Within ML-r2SCAN, Ta4WNi [No. 123] is found to have an imaginary part of the interband dielectric function at 5 eV of 15.2.
Within ML-r2SCAN, Ca4Ni3Zn [No. 25] is found to have an imaginary part of the interband dielectric function at 5 eV of 2.66.